Learned estimates of DFT results for known or invented materials.

1. amorphous Nb0.8Ca0.2O1.6N0.4 on 4H-SiC: ML-r2SCAN with hybrid band edges (remark: a learned potential made the glass; this method failed a lab check) conduction band lineup (Nb0.8Ca0.2O1.6N0.4 measured from 4H-SiC) -0.65 eV